Estimates for ideal, clean interfaces

Calculations on tetragonal InBi(001) on tetragonal TaTe4(100) with estimated r2SCAN+rVV10 yield an interfacial work of separation of 0.39 J m⁻².
Calculations on Pm-3n Nb3Te(100) on Fm-3m ScSe(100) with estimated r2SCAN+rVV10 yield an interfacial work of separation of 1.76 J m⁻².
With estimated r2SCAN+rVV10, we obtain for D8m W5Si3(101) on tetragonal TiGa3(101) an interfacial work of separation of 4.16 J m⁻².
Calculations on hexagonal MnSb(10-10) on orthorhombic LaInO3(001) with estimated r2SCAN+rVV10 (remark: this method failed a lab check: work of separation) yield an interfacial work of separation of 1.31 J m⁻².
With estimated r2SCAN+rVV10, we obtain for orthorhombic Ir3Si4(100) on t-HfO2(001) (remark: this method failed a lab check: work of separation) an interfacial work of separation of 1.62 J m⁻².
Calculations on Pm-3n Nb3Te(100) on Fm-3m Pt(100) with estimated r2SCAN+rVV10 yield an interfacial work of separation of 5.4 J m⁻².
Calculations on the La(111)/rutile-type RuO2(110) interface with estimated r2SCAN+rVV10 (remark: this method has passed no lab check, and failed one on pairs that react) yield an interfacial work of separation of 4.7 J m⁻².
With estimated r2SCAN+rVV10, we obtain for body-centered cubic Mo(100) on cubic Rb2S(111) (remark: this method failed a lab check: work of separation) an interfacial work of separation of 0.66 J m⁻².